ML-r2SCAN gives SrAg2SiSe2S2 (space group C2) a r2SCAN gap without SOC of 0.78 eV.